ML estimates for known or invented materials

Task: estimate the ML-DFT (r2SCAN) result for NbNi3/GaP(001).
Answer: interfacial energy γ 0.7 J m⁻²

Task: estimate the ML-DFT (r2SCAN) result for ScZn12/Si(001), with segregated Al.
Answer: interfacial energy γ 0.9 J m⁻²

Task: estimate the ML-DFT (r2SCAN) result for YC2 on CdZnTe2(001).
Answer: interfacial energy γ -0.5 J m⁻²

Task: estimate the ML-DFT (r2SCAN) result for ScCu2Ga/c-BN(110).
Answer: interfacial energy γ 2.8 J m⁻²

Task: estimate the ML-DFT (r2SCAN) result for Ti3Ir/AlSb(110).
Answer: interfacial energy γ 0.5 J m⁻²

Q: What does ML-DFT (r2SCAN) give for Pt5Ga3/Cd2SeTe(001)?
A: The interfacial energy γ is 0.7 J m⁻².

Q: What does ML-DFT (r2SCAN) give for YAs on SiGe(110)?
A: The interfacial energy γ is 1.0 J m⁻².

Q: What does ML-DFT (r2SCAN) give for V3Ge/Si(111), with segregated Ga?
A: The interfacial energy γ is 0.5 J m⁻².

Task: estimate the ML-DFT (r2SCAN) result for YRh5/c-BN(110).
Answer: interfacial energy γ 2.9 J m⁻²

Task: estimate the ML-DFT (r2SCAN) result for Ni2Ga3/β-Ga2O3(100).
Answer: interfacial energy γ 1.6 J m⁻²

Task: estimate the ML-DFT (r2SCAN) result for YCo5 on diamond(001).
Answer: interfacial energy γ 3.6 J m⁻²

Q: What does ML-DFT (r2SCAN) give for CrSi/AlGaAs2(110)?
A: The interfacial energy γ is 1.8 J m⁻².

Task: estimate the ML-DFT (r2SCAN) result for Pt7Cu/4H-SiC(0001).
Answer: interfacial energy γ -0.8 J m⁻²

Q: What does ML-DFT (r2SCAN) give for ZrNi2Si2/GaN(0001)?
A: The interfacial energy γ is 0.5 J m⁻².

Task: estimate the ML-DFT (r2SCAN) result for Pt3In on AlSb(001).
Answer: interfacial energy γ -0.8 J m⁻²

Task: estimate the ML-DFT (r2SCAN) result for LaNi3/c-BN(001).
Answer: interfacial energy γ 3.0 J m⁻²

Task: estimate the ML-DFT (r2SCAN) result for CaAu5/AlGaN2(0001).
Answer: interfacial energy γ 0.8 J m⁻²

Task: estimate the ML-DFT (r2SCAN) result for Pd2Ge/CdZnTe2(001).
Answer: interfacial energy γ 0.9 J m⁻²

Q: What does ML-DFT (r2SCAN) give for ZrGa/Ge(111)?
A: The interfacial energy γ is 0.2 J m⁻².

Task: estimate the ML-DFT (r2SCAN) result for FeCo2Si on InAlP2(001).
Answer: interfacial energy γ 1.9 J m⁻²

Task: estimate the ML-DFT (r2SCAN) result for Mo on InP(110).
Answer: interfacial energy γ 1.0 J m⁻²

Q: What does ML-DFT (r2SCAN) give for VIr/H-terminated diamond(001)?
A: The interfacial energy γ is 3.0 J m⁻².

Q: What does ML-DFT (r2SCAN) give for RhGa/c-BN(110)?
A: The interfacial energy γ is 3.8 J m⁻².

Q: What does ML-DFT (r2SCAN) give for V3B2 on Cd2SeTe(001)?
A: The interfacial energy γ is 1.5 J m⁻².